* Ni2B on InAlAs2(110): ML-r2SCAN meta-GGA γ_int 1.2 J m⁻²
* RhNb (space group Pmma, no. 51), (001) surface plane: ML-GGA-PBEsol E_surf 2.3 J m⁻²
* Y3Ce (space group Pm-3m, no. 221), single Ce ↔ Y site swap, charge: 0: ML-r2SCAN meta-GGA site-exchange energy for two neighboring atoms 0.1 eV
* P2CrSe4Cl (space group C2/m): ML-r2SCAN+rVV10 hole effective mass 1.3 mₑ
* ZrPd3Hf2 (space group P-3m1, no. 164), (0001) surface plane: ML-r2SCAN meta-GGA vacuum work function 3.6 eV
* VBiTe2 (space group C2, no. 5): ML-r2SCAN meta-GGA formation energy from the elements -0.3 eV/atom
* CsAg5Te3 (space group P42/mnm), Nd on Ag's site: ML-DD-RSH-CAM (remark: further charges may be stable; 4f levels left out) transition level ε(0/+) measured from the VBM 0.6 eV
* aluminum silicon yttrium oxynitride glass (Si/(Al+Si+Y) = 0.36, Y/(Al+Si+Y) = 0.16, N/(N+O) = 0.08): an ML model of a learned potential specific mass 3.1 g/cc
* SeI (space group C2/m, no. 12), (20-1) surface plane: ML-r2SCAN+rVV10 ionization potential (IP) 5.8 eV
* CaAs2Se2S2 (space group R3, no. 146): ML-HSE06 hybrid DFT predicted band-gap energy 1.9 eV
* ordered Mg0.75Hg0.25Br2 (space group R-3m, no. 166): ML-r2SCAN+rVV10 CBM effective mass 0.5 mₑ
* ThBaN2 (space group I-42d, no. 122): ML-r2SCAN meta-GGA CBM effective mass 0.6 mₑ
* B-terminated rhombohedral MoB2-structured MoB2(0001)–V(110) interface: ML-r2SCAN+rVV10 (remark: this method failed a lab check) work of separation (WoS) 6.0 J m⁻²
* CdLi3PSe (space group P1, no. 1), (011) surface plane: ML-r2SCAN+rVV10 ionization potential (IP) 4.1 eV
* K0.48Ge0.4Nb0.12O1.34 glass: ML-r2SCAN with HSE06's shift (remark: a learned potential made the glass; this method failed a lab check) predicted E_g (Tauc) 4.6 eV
* Y4Ca3O9 (space group R32, no. 155), (01-15) surface plane: ML-r2SCAN meta-GGA E_surf 1.2 J m⁻²
* AgMg(110) on Ta3N5(011) (pseudobrookite structure): ML-r2SCAN+rVV10 with HSE06 band edges n-type SBH 0.0 eV
* Pm-3m MgPd(110) on Pnma Pt3Ge2(101), fit 3: ML-r2SCAN+rVV10 (remark: this method failed a lab check) work of interfacial separation 2.6 J m⁻²
* IrCaGe (space group P4/nmm, no. 129): ML-r2SCAN meta-GGA bulk elastic modulus 80 GPa
* C15H14Br2O4 (space group P1, no. 1): ML-r2SCAN+rVV10 formation energy from the elements -0.2 eV/atom
* MoWScO6 (space group P-31c, no. 163), Ta on the Mo site, growth conditions giving the lowest defect formation energy: ML-r2SCAN with HSE06 band edges (remark: further charges may be stable) formation energy for E_F in the middle of the band gap 0.2 eV
* KLiSc2Te4 (space group R-3m): ML-r2SCAN and r2SCAN+rVV10 high-frequency dielectric constant ε_∞ 7.7
* orthorhombic Na2S5(011)/cubic C(110) heterostructure: ML-r2SCAN+rVV10 with HSE06 band edges valence band offset of Na2S5 with respect to C 0.8 eV
* C16H14N2O (space group P21/m): ML-r2SCAN+rVV10 CBM effective mass 5 mₑ